Surrogate-model predictions

Formula, Space group, Case, Theory, Remark, Result
diamond-cubic Ge, Fd-3m, Pt on Ge's site next to Sn on Ge's site, ML-predicted hybrid DFT (HSE06), -, complex binding energy (energy cost of separating the pair) for (Pt_Ge-Sn_Ge)′ formed from Pt_Ge′ + Sn_Ge× 0.1 eV
IGZO (InGaZnO4), No. 10, "Sr at the In position adjacent to F at the O position, ordered alloy structure", surrogate hybrid DFT (HSE06), shallow levels aren't counted, (0/1+) thermodynamic transition level above the valence band edge 0.17 eV
zircon-type hafnium silicate, -, vacant O site adjacent to Be at the Hf position, ML-estimated hybrid DFT (HSE06), shallow levels aren't counted, (2-/0) thermodynamic transition level below the conduction band edge 2.55 eV
orthorhombic yttrium fluoride, -, "migration of the As interstitial, charge state +5", ML-predicted DFT (r2SCAN), -, migration barrier 2.13 eV
HfZrO4, Pc, "Si on Hf's site next to interstitial Fe, an ordered alloy", ML-predicted hybrid DFT (HSE06), shallow levels aren't counted, (2+/3+) thermodynamic transition level below the conduction band edge 3.6 eV
rhombohedral lithium tantalate, -, "migration of the Mn interstitial, charge state +1", estimated DFT (r2SCAN), -, migration barrier 1.29 eV
gallium antimonide (GaSb), -, Cu in an interstitial position adjacent to Zn at the Ga position, surrogate hybrid DFT (HSE06), -, complex binding energy (energy cost of separating the pair) for Fermi level at the valence band maximum 0.36 eV
fluorite-type nickel disilicide, -, diffusion of the Y_Si-Va_Si complex, surrogate DFT (r2SCAN), -, migration barrier 2.08 eV
2H-tungsten diselenide, -, Li at the W position adjacent to Ge at the W position, ML-predicted hybrid DFT (HSE06), shallow levels aren't counted, (2-/1-) thermodynamic transition level above the valence band edge 0.72 eV
hafnium oxide (HfO2), No. 29, Co in an interstitial position adjacent to Si at the Hf position, ML-predicted hybrid DFT (HSE06), -, complex binding energy (energy cost of separating the pair) for (Si_Hf-Co_i)′ formed from Si_Hf′ + Co_i× 1.37 eV
alpha-quartz silica, -, Sn at the Si position adjacent to Ga at the Si position, ML-predicted hybrid DFT (HSE06), -, complex binding energy (energy cost of separating the pair) for (Ga_Si-Sn_Si)• formed from Ga_Si• + Sn_Si× 0.17 eV
m-zirconia, -, vacant Zr site adjacent to Ca at the Zr position, surrogate hybrid DFT (HSE06), -, complex binding energy (energy cost of separating the pair) for Fermi level at the host's own trapped hole's level 1.23 eV
C, Fd-3m, I on C's site next to interstitial H, ML-estimated hybrid DFT (HSE06), -, complex binding energy (energy cost of separating the pair) for (I_C-H_i)× formed from I_C× + H_i× 2.83 eV
c-boron nitride, -, Si at the B position adjacent to C at the N position, ML-predicted hybrid DFT (HSE06), -, complex binding energy (energy cost of separating the pair) for Fermi level in the middle of the gap 1.02 eV
theta-Al2O3, C2/m, Li on Al's site next to Sn on Al's site, ML-hybrid DFT (HSE06), -, complex binding energy (energy cost of separating the pair) for (Li_Al-Sn_Al)•• formed from Li_Al• + Sn_Al• -0.2 eV
zinc-blende SiGe, F-43m, "Al on Si's site next to C on Si's site, an ordered alloy", ML-hybrid DFT (HSE06), -, complex binding energy (energy cost of separating the pair) for neutral pair from neutral constituents 0.08 eV
cadmium telluride (CdTe), -, Cu in an interstitial position adjacent to Li at the Cd position, ML-estimated hybrid DFT (HSE06), -, complex binding energy (energy cost of separating the pair) for Fermi level in the middle of the gap 0.5 eV
indium phosphide (InP), -, Cl in an interstitial position adjacent to Be at the In position, ML-predicted hybrid DFT (HSE06), -, complex binding energy (energy cost of separating the pair) for Fermi level at the conduction band minimum 0 eV
2H-tungsten disulfide, No. 194, Cu in an interstitial position adjacent to Sn at the W position, ML-estimated hybrid DFT (HSE06), shallow levels aren't counted, (1-/0) thermodynamic transition level below the conduction band edge 1.46 eV
zinc-blende ZnS, F-43m, interstitial Co next to interstitial K, ML-predicted hybrid DFT (HSE06), -, complex binding energy (energy cost of separating the pair) for (Co_i-K_i)•• formed from Co_i• + K_i• -0.22 eV
gallium arsenide (GaAs), -, vanadium in an interstitial position adjacent to N at the As position, surrogate hybrid DFT (HSE06), -, complex binding energy (energy cost of separating the pair) for Fermi level at the conduction band minimum 0.59 eV
antiferrodistortive strontium titanate, -, Mn in an interstitial position adjacent to Y at the Ti position, ML-hybrid DFT (HSE06), shallow levels aren't counted, (0/1+) thermodynamic transition level below the conduction band edge 1.11 eV
aluminum nitride (AlN), -, Cr in an interstitial position adjacent to Ta at the Al position, ML-hybrid DFT (HSE06), -, complex binding energy (energy cost of separating the pair) for Fermi level at the conduction band minimum 1.62 eV
Y3Al5O12, Ia-3d, "Ta migration by the interstitial mechanism, garnet, charge +3", estimated hybrid DFT (HSE06), -, migration barrier 1.52 eV